Estimated by a model fitted to DFT

{"formula": "monoclinic ZrO2", "sg": "P21/c", "case": "W on Zr's site next to interstitial Li", "xc": "ML-HSE", "remark": "shallow levels aren't counted", "(+1/+2) thermodynamic transition level above the valence band edge [eV]": 3.32}
{"formula": "α-quartz SiO2", "sg": "P3221", "case": "Re on Si's site next to Sr on Si's site", "xc": "surrogate HSE", "remark": "shallow levels aren't counted", "(+1/+2) thermodynamic transition level above the valence band edge [eV]": 1.23}